Estimates, from a fitted model

Each compound, then its ML-estimated H_V [GPa]
Hf<sub>0.1</sub>Mo<sub>0.9</sub>C<sub>0.94</sub> 21.0
SrYCuS<sub>3</sub> [Pnma] 2.88
CaFe2Ge2 4.66
Ta<sub>0.82</sub>V<sub>0.18</sub>C 35.2
NiAs3 6.5
SmNi9Si4 9.6
Fe2SiAg2P4 5.7
Co<sub>1.4</sub>Mn<sub>0.6</sub>FeGe 6.3